Values estimated by a neural network for known or invented materials (not calculations).

Task: estimate the ML-r2SCAN result for Sr3ZnSc3S8 (R-3m).
Answer: interband ε2 (3 eV) 1.01

Q: What does ML-r²SCAN+rVV10 give for MoNiSeTe (No. 53)?
A: The interband ε2 (3 eV) is 13.6.

Task: estimate the ML-r2SCAN result for IrPt3Ga4 (R3).
Answer: interband ε2 (3 eV) 16.6

Q: What does ML-r2SCAN give for MgRhAg (P3m1)?
A: The interband ε2 (3 eV) is 10.3.